# Learned estimates of DFT results for materials that may not exist (not calculations)

amorphous 66ZrO2·27.7TeO2·6.4Nb2O5 by ML-r2SCAN meta-GGA (remark: a learned potential made the glass) → static relative permittivity εr 21
a-Si13Sb17Se70 by ML-r2SCAN meta-GGA (remark: a learned potential made the glass) → static relative permittivity εr 13
Zr67Ge33 metallic glass by ML-r2SCAN meta-GGA (remark: a learned potential made the glass) → static relative permittivity εr 18
amorphous 70.1HfO2·21.4Ga2O3·8.4Bi2O3 by ML-r2SCAN meta-GGA (remark: a learned potential made the glass) → static relative permittivity εr 18